According to ML-r2SCAN+rVV10 with HSE06 band edges, Sr$_{Ge}$ in Cs4 Ge1 Se4 in P$\bar{4}$3n (under the most favorable growth conditions for the defect) (remark: further charges may be stable) has a defect formation energy at the valence band maximum (q = +1) of 1.47 eV. At the ML-DFT-r2SCAN level, V$_{O}$ (q = 0) in Ac1 Ca3 O15 Sr6 Ti2 in I4/mcm (O-rich growth conditions) shows a change in net magnetic moment of -0.29 μB.